Learned estimates of DFT results for known or invented materials.

crystal  space group  case  functional  remark  result
non-crystalline Ti-Ge-Zr (31 at.% Ge and 27 at.% Zr, balance Ti)  -  -  ML-DFT (r2SCAN)  a learned potential made the glass  formation energy -0.45 eV per atom
Zn(0001)/B2O3(01−11) interface  -  -  ML-r²SCAN+rVV10 with HSE06 band edges  -  Schottky barrier Φ_n 2.88 eV
CsPHS3  Cm  -  ML-r²SCAN+rVV10  -  estimated band gap 2.56 eV
Mo3B2  P4/mbm  -  ML-DFT (r2SCAN)  -  average linear thermal expansivity at T = 300 K 5.8 10⁻⁶/K
In2P3N7  C2/c  P interstitial migration, ion charge: 2, path: the easiest  ML-r²SCAN on a learned potential's paths  -  migration barrier E_m 1.42 eV
hexagonal ZnO(11-20) on top of hexagonal ZnO(11-20), coincidence cell 2  -  -  ML-r²SCAN+rVV10 with HSE06 band edges  -  VBO (film − the substrate) 0.01 eV
Al4Sn3  R-3m  -  ML-DFT (r2SCAN)  -  estimated band gap 0.00 eV
In0.125Ga0.875P0.9375Sb0.0625–Ge heterointerface, (001) orientation, at the in-plane lattice constant of Si  -  -  ML-HSE06 + SOC  this method failed a lab check  CBO (second layer − the first layer) -0.07 eV
Mg2HgZn2Se5  Cm  -  ML-r²SCAN and r²SCAN+rVV10  -  low-frequency dielectric constant 10.1
tungsten  Im-3m  single gallium impurity atom  ML-DFT (r2SCAN)  -  heat of solution ΔH_sol from the pure element 0.75 eV
NaTmTe2  R-3m  -  ML-DFT (r2SCAN)  -  low-frequency dielectric constant 13.7
MoTe  P63/mmc  -  ML-DFT (r2SCAN)  -  average linear thermal expansivity at T = 300 K 12.2 10⁻⁶/K
BaSiN2  Cmce  O_N center  ML-hybrid DFT (HSE06)  further charges may be stable  (+/0) donor level above the valence band 3.57 eV
ordered Mg0.25Zn0.75O  Pmn21  Cl_O center, in the growth environment that most promotes this defect  ML-r²SCAN with HSE06 band edges  further charges may be stable  formation energy (E_F = E_g/2) -0.17 eV
amorphous Al61B24Si8Mg7 oxide  -  -  ML-r²SCAN+rVV10  a learned potential made the glass  formation energy -3.01 eV per atom
Cs8Cd2Te6PbSe2  P-1  Cs interstitial migration, ion charge: 2, path: the easiest  ML-HSE06 on a learned potential's paths  -  migration barrier E_m 0.23 eV
indium monosulfide (0 1 0)  Pnnm  from the bulk band edges  ML-r²SCAN+rVV10  -  IP 6.61 eV
CaSnO3/SrZr0.25Sn0.75O3 on LSAT(001)  -  -  an ML model of a dielectric-dependent hybrid + SOC  this method failed a lab check  VBO (first layer − the second layer) -0.08 eV
ZnSnS2Cl2  P-3m1  temperature: 300 K  ML-r²SCAN+rVV10  -  κ_lat without phonon-isotope scattering 4.7 W m⁻¹ K⁻¹
Pnma MoO3(100) on Fm-3m Co2MnSi(110)  -  -  ML-r²SCAN+rVV10  this method failed a lab check  work of separation (WoS) 1.35 J/m²
Ra2MnZn2Sb2O2 (1 1 6)  I4/mmm  -  ML-DFT (r2SCAN)  -  E_vac − E_F 2.74 eV
BeCd3TeSe3 (0001)  R3m  -  ML-r²SCAN+rVV10  -  surface formation energy 0.55 J/m²
CsRbNpF6  P-31c  single Np ↔ Cs site swap, charge: 0  ML-DFT (r2SCAN)  -  site-exchange energy for two neighboring atoms 3.56 eV
Pb(001) on InTaO4(−111) (wolframite structure)  -  -  ML-r²SCAN+rVV10 with HSE06 band edges  -  Schottky barrier Φ_n 1.89 eV